Estimated by a model fitted to DFT

## zincite (ZnO), Ba on Zn's site next to I on O's site
surrogate HSE06 results
remark: shallow levels aren't counted
energy of the +3/+2 transition above the valence band top: 0.02 eV